Output of a DFT surrogate (not calculations).

[ML-r²SCAN+rVV10] Zn4CdTe2SeS3 (P2/m): conduction-band effective mass = 0.261 m_0
[ML-r²SCAN+rVV10] trigonal La2O3(0001) covered by rhombohedral LaAlO3(01-12) (remark: this method failed a lab check): work of separation = 1.52 J m⁻²
[ML-r²SCAN, quasi-harmonic to first order] Y2GaSi (Amm2, orthorhombic): mean linear thermal expansion coefficient at room temperature from r2SCAN = 10.3 ppm/°C
[ML-HSE06] amorphous Si67La33 oxynitride with 35% N (remark: a learned potential made the glass): estimated energy gap including band tails = 4.33 eV
[ML-r2SCAN] Ca2Si (P4/nmm, tetragonal), (1 0 0) surface plane: surface energy = 0.68 J m⁻²
[an ML model of a dielectric-dependent hybrid with spin–orbit coupling] Sr0.5Ca0.5SnO3–LaAl0.5Sc0.5O3 heterointerface, coherently strained to (001)-oriented BaSnO3 (remark: this method failed a lab check): CBM of LaAl0.5Sc0.5O3 relative to Sr0.5Ca0.5SnO3 = 2.50 eV
[ML-DD-RSH-CAM] K2CoO3 (Cmcm, orthorhombic), Co on the O site (remark: further charges may be stable): (+/0) defect level above the top of the valence band = 2.90 eV
[ML-r2SCAN] Hf3Te (Pm-3n, cubic), (1 1 1) surface plane: work function = 3.51 eV
[ML-HSE06] KAl5Te8 (P-42m, tetragonal): estimated VBM–CBM gap = 1.91 eV
[ML-r²SCAN+rVV10 with HSE06 band edges] monoclinic InTaO4(010)/cubic BP(111)A heterojunction, fit 2: VBM of InTaO4 relative to BP = -3.42 eV
[ML-r²SCAN+rVV10 with HSE06 band edges] film of Pd(001) on β-NaFeO2-type MgSiN2(100): barrier height Φ_Bn = 3.65 eV
[ML-r²SCAN with HSE06 band edges] NdAgSe2 (P2_1/c, monoclinic), Ag on the Nd site (remark: further charges may be stable; 4f levels left out): (0/-) defect level above the top of the valence band = 0.21 eV